Surrogate-model predictions

{"compound": "IrSi (011) with a Ru (0001) overlayer", "method": "surrogate r2SCAN+rVV10", "work of separation W_sep [J m⁻²]": 4.11}
{"compound": "ilmenite-structured ZnTiO₃ (0001)–TiAl (101) interface", "method": "surrogate r2SCAN+rVV10", "remark": "this method failed a lab check: a work of adhesion's change between two substrates", "work of separation W_sep [J m⁻²]": 1.76}
{"compound": "HfB₂ (0001) with a hexagonal La (0001) overlayer", "method": "surrogate r2SCAN+rVV10", "work of separation W_sep [J m⁻²]": 4.21}
{"compound": "Cmc21 K2S3(110) on P63/mmc CaIn2P2(0001)", "method": "surrogate r2SCAN+rVV10", "work of separation W_sep [J m⁻²]": 0.7}
{"compound": "I4/mmm SnF4(001) on Fm-3m ThO2(110)", "method": "surrogate r2SCAN+rVV10", "work of separation W_sep [J m⁻²]": 0.59}
{"compound": "PtS (101) with a Mo₃Al₂C (100) overlayer", "method": "surrogate r2SCAN+rVV10", "remark": "this method failed a lab check: work of separation", "work of separation W_sep [J m⁻²]": 2.9}
{"compound": "Ta₃AlC₂ (0001) with a Ti₃B₄ (001) overlayer", "method": "surrogate r2SCAN+rVV10", "work of separation W_sep [J m⁻²]": 3.81}
{"compound": "Fd-3m Gd2Sn2O7(110) on I4/mcm Ba3SiO5(112)", "method": "surrogate r2SCAN+rVV10", "work of separation W_sep [J m⁻²]": 0.94}